Estimated by a model fitted to DFT

The (Liᵢ–V_O) defect complex in HfO₂ (space group Pca2₁) was studied in ML-HSE06 (remark: shallow levels aren't counted), where its ε(−/3−) − Ev equals 5.78 eV.